Estimated by a model fitted to DFT

TmTl(111) on an YB12(111) substrate / ML-estimated r2SCAN+rVV10 / ideal work of separation 3.32 J m⁻²
SrRuO3(010) on a SrTiO3(100) substrate / ML-estimated r2SCAN+rVV10 (remark: this method failed a lab check: work of separation) / ideal work of separation 3.08 J m⁻²
Ru(0001) on HfSiO4(100) (zircon structure) / ML-estimated r2SCAN+rVV10 (remark: this method failed a lab check: a work of adhesion's change between two substrates) / ideal work of separation 0.99 J m⁻²
InSiTe3(0001) on a KYS2(0001) substrate / ML-estimated r2SCAN+rVV10 / ideal work of separation 0.33 J m⁻²
WP2(010) on a W5Si3(100) substrate / ML-estimated r2SCAN+rVV10 / ideal work of separation 2.33 J m⁻²
I4/mmm Bi2O2Se(103) on I-42m Cu2CdSnTe4(101) / ML-estimated r2SCAN+rVV10 / ideal work of separation 0.6 J m⁻²
CoPt(001) on an InS(100) substrate / ML-estimated r2SCAN+rVV10 (remark: this method failed a lab check: work of separation) / ideal work of separation 2.74 J m⁻²
Pm-3m Pd3Sn(111) on Fm-3m K2O(111) / ML-estimated r2SCAN+rVV10 (remark: this method failed a lab check: work of separation) / ideal work of separation 0.59 J m⁻²